Estimated by a model fitted to DFT

{"formula": "V3S(110)/Nb(111)", "xc": "ML-predicted r2SCAN+rVV10", "work of separation W_sep [J/m^2]": 3.7}
{"formula": "monoclinic MoO2(010)/YSi(010)", "xc": "ML-predicted r2SCAN+rVV10", "work of separation W_sep [J/m^2]": 2.06}